Learned estimates of DFT results for known or invented materials.

ML-r²SCAN+rVV10 predicts that Amm2 BaTiO3(010) on C2/c Y2SiO5(11-1) (remark: this method failed a lab check) has an ideal work of separation of 1.56 J m-2.

ML-r²SCAN predicts that Ni1 Sr8 Y2 [No. 12] has a bulk modulus B of 15.3 GPa.

ML-HSE gives Y(NO3)3 [P21/c] an estimated band gap of 5.41 eV.

ML-r²SCAN predicts that an isolated Pt solute atom in Nb has an E_sol relative to the pure solute element of -1.91 eV.